K4NaLi2AgS4 [P-1] by ML-r2SCAN -> E_form -1.2 eV/atom
YbAlGaPd2F [Pnma] by ML-r2SCAN -> E_form -1.5 eV/atom
Ta9NiOs2 [R3] by ML-r2SCAN -> E_form -0.3 eV/atom
Ir2CoSb [I4/mmm] by ML-r2SCAN -> E_form 0.1 eV/atom
CaCd2BeS4 [I-42m] by ML-r2SCAN -> E_form -1.2 eV/atom
CuCdSe2 [I-42d] by ML-r2SCAN -> E_form -0.4 eV/atom
Ga2NiSn4 [Amm2] by ML-r2SCAN -> E_form 0.0 eV/atom
C14H16O3 [P21/m] by ML-r2SCAN -> E_form -0.2 eV/atom
Zr4KGaAs [P4/mmm] by ML-r2SCAN -> E_form -0.5 eV/atom
Ra2ScO4 [I4/mmm] by ML-r2SCAN -> E_form -2.9 eV/atom
SrPd7Sb2P2 [C2/m] by ML-r2SCAN -> E_form -0.6 eV/atom
Y7HfSNO13 [P-1] by ML-r2SCAN -> E_form -3.4 eV/atom